Neural-network predictions

ML-r2SCAN run on ULuO₄ (P4/mmm) finished: bulk modulus = 212 GPa
ML-r²SCAN, quasi-harmonic to first order run on InCsIr₂ (R3̄m) finished: mean linear thermal expansion at 300 K by r2SCAN = 14 10⁻⁶/K
ML-r²SCAN+rVV10 run on Pt₃Fe₂Nb₂TaBa₁₂ (Cmcm) finished: formation energy = -0.1 eV per atom
ML-r2SCAN run on CsSc(SeO3)F2 (P21/c), temperature: 300 finished: mean lattice thermal conductivity with one isotope of each element at 300 K by the Boltzmann equation in r2SCAN = 0.9 W/(m K)